Within ML-r2SCAN+rVV10 with HSE06 band edges, P-6m2 WN(0001) on C2/m Lu2Si2O7(110) (remark: this method failed a lab check) is found to have an electron Schottky barrier of 1.96 eV.

I4/mmm In(101) on P-3m1 BaZn2P2(10-11) was studied in ML-r2SCAN+rVV10 with HSE06 band edges (remark: this method failed a lab check), where its electron Schottky barrier equals 0.50 eV.

a fcc Pd (110) contact to hexagonal AlN (11$\bar{2}$0) was studied in ML-r2SCAN+rVV10 with HSE06 band edges (remark: this method failed a lab check), where its electron Schottky barrier equals 3.40 eV.

a monoclinic Pt$_{5}$Se$_{4}$ (001) contact to CAlTe$_{2}$ (110) (I$\bar{4}$2d) was studied in ML-r2SCAN+rVV10 with HSE06 band edges (remark: this method failed a lab check), where its electron Schottky barrier equals 1.02 eV.

Within ML-r2SCAN+rVV10 with HSE06 band edges, a tetragonal MoSi$_{2}$ (101) contact to hexagonal CaAgP (10$\bar{1}$0) (remark: this method failed a lab check) is found to have an electron Schottky barrier of -0.09 eV.

a tetragonal NbPd$_{3}$ (101) contact to monoclinic As$_{2}$Te$_{3}$ (100) was studied in ML-r2SCAN+rVV10 with HSE06 band edges (remark: this method failed a lab check), where its electron Schottky barrier equals 0.21 eV.

a C15 YNi$_{2}$ (111) contact to SiO$_{2}$ (101) (I$\bar{4}$2d) was studied in ML-r2SCAN+rVV10 with HSE06 band edges (remark: this method failed a lab check), where its electron Schottky barrier equals 2.22 eV.

a fcc Ni (110) contact to pyrite-type RuSe$_{2}$ (100) was studied in ML-r2SCAN+rVV10 with HSE06 band edges (remark: this method failed a lab check), where its electron Schottky barrier equals -0.08 eV.

P63/mmc Tb(10-10) on Pnma TaVO5(100) was studied in ML-r2SCAN+rVV10 with HSE06 band edges (remark: this method failed a lab check; 4f levels left out), where its electron Schottky barrier equals 0.00 eV.

Pm-3n V3Sn(100) on F-43m GaSb(110) was studied in ML-r2SCAN+rVV10 with HSE06 band edges (remark: this method failed a lab check), where its electron Schottky barrier equals 0.50 eV.

Fm-3m ScAs(100) on Fd-3m Si(100) was studied in ML-r2SCAN+rVV10 with HSE06 band edges (remark: this method failed a lab check), where its electron Schottky barrier equals 0.48 eV.

Within ML-r2SCAN+rVV10 with HSE06 band edges, a TiSi$_{2}$ (010) (Fddd) contact to orthorhombic SrHfO$_{3}$ (101) (remark: this method failed a lab check) is found to have an electron Schottky barrier of 1.96 eV.

Within ML-r2SCAN+rVV10 with HSE06 band edges, a fcc Pt (111) contact to cubic GaP (110), lattice match 3 (remark: this method failed a lab check) is found to have an electron Schottky barrier of 1.15 eV.

Within ML-r2SCAN+rVV10 with HSE06 band edges, a tetragonal Sn (110) contact to cubic RbF (100) (remark: this method failed a lab check) is found to have an electron Schottky barrier of 3.38 eV.

Within ML-r2SCAN+rVV10 with HSE06 band edges, P-31c Ti6O(0001) on P21/c La2SiO5(10-1) (remark: this method failed a lab check) is found to have an electron Schottky barrier of 1.64 eV.

Within ML-r2SCAN+rVV10 with HSE06 band edges, a cubic TiW (100) [bcc (100)] contact to cubic Ba$_{2}$MgWO$_{6}$ (111) (remark: this method failed a lab check) is found to have an electron Schottky barrier of 0.19 eV.

Within ML-r2SCAN+rVV10 with HSE06 band edges, a NaTl-type LiGa (110) contact to orthorhombic PbBr$_{2}$ (001) (remark: this method failed a lab check) is found to have an electron Schottky barrier of 0.51 eV.

a hexagonal Zr (0001) contact to monoclinic AlGa$_{3}$N$_{4}$ (010) [wurtzite (11-20)] was studied in ML-r2SCAN+rVV10 with HSE06 band edges (remark: this method failed a lab check), where its electron Schottky barrier equals 1.17 eV.

a cubic FeNi$_{3}$ (110) contact to trigonal Te (10$\bar{1}$0) was studied in ML-r2SCAN+rVV10 with HSE06 band edges (remark: this method failed a lab check), where its electron Schottky barrier equals 0.25 eV.

a 1T-PtTe$_{2}$ (0001) contact to PbFCl-type LaSF (001) was studied in ML-r2SCAN+rVV10 with HSE06 band edges (remark: this method failed a lab check), where its electron Schottky barrier equals 0.16 eV.

a bcc Ta (110) contact to tetragonal Ba$_{2}$OTe (001) was studied in ML-r2SCAN+rVV10 with HSE06 band edges (remark: this method failed a lab check), where its electron Schottky barrier equals -0.08 eV.

Within ML-r2SCAN+rVV10 with HSE06 band edges, a tetragonal TiAl (110) contact to half-Heusler VFeSb (100) (remark: this method failed a lab check) is found to have an electron Schottky barrier of 0.62 eV.

Within ML-r2SCAN+rVV10 with HSE06 band edges, a tetragonal Ni$_{3}$P (110) contact to cubic Li$_{2}$Te (111), lattice match 2 (remark: this method failed a lab check) is found to have an electron Schottky barrier of 1.45 eV.

Pm-3m ScPt3(111) on P21/c La2SiO5(100) was studied in ML-r2SCAN+rVV10 with HSE06 band edges (remark: this method failed a lab check), where its electron Schottky barrier equals 2.69 eV.

Within ML-r2SCAN+rVV10 with HSE06 band edges, R3m NiS(11-20) on I41/amd YVO4(100) (remark: this method failed a lab check) is found to have an electron Schottky barrier of 0.86 eV.

hexagonal BaNiO₃(101̄0) contacted by hexagonal Hf(101̄0) was studied in ML-r2SCAN+rVV10 with HSE06 band edges (remark: this method failed a lab check), where its electron Schottky barrier equals 0.47 eV.

Within ML-r2SCAN+rVV10 with HSE06 band edges, Fm-3m Pt(111) on Pm-3m BaZrO3(100) (remark: this method failed a lab check) is found to have an electron Schottky barrier of 2.34 eV.

a tetragonal V$_{3}$B$_{2}$ (100) contact to rock-salt PbPo (100) was studied in ML-r2SCAN+rVV10 with HSE06 band edges (remark: this method failed a lab check), where its electron Schottky barrier equals -0.21 eV.

Within ML-r2SCAN+rVV10 with HSE06 band edges, a fcc Ni (110) contact to cubic Dy$_{2}$O$_{3}$ (110) (remark: this method failed a lab check; 4f levels left out) is found to have an electron Schottky barrier of 1.83 eV.

Fm-3m CoSi2(111) on Pmn21 Cu2MgSiSe4(010) was studied in ML-r2SCAN+rVV10 with HSE06 band edges (remark: this method failed a lab check), where its electron Schottky barrier equals 1.03 eV.

Within ML-r2SCAN+rVV10 with HSE06 band edges, Cmcm CrB(010) on P42/nmc Zn3P2(001) (remark: this method failed a lab check) is found to have an electron Schottky barrier of 0.82 eV.

a hexagonal TaS$_{2}$ (0001) contact to rhombohedral Ba$_{2}$BiSbO$_{6}$ (11$\bar{2}$0) was studied in ML-r2SCAN+rVV10 with HSE06 band edges (remark: this method failed a lab check), where its electron Schottky barrier equals 2.03 eV.